Estimates for ideal, clean interfaces

Q: What does ML-r²SCAN+rVV10 give for a Tl (0001) coating on WB (112) (α-MoB structure) (remark: this method has passed no lab check, and failed one on pairs that react)?
A: The work of separation is 1.5 J m⁻².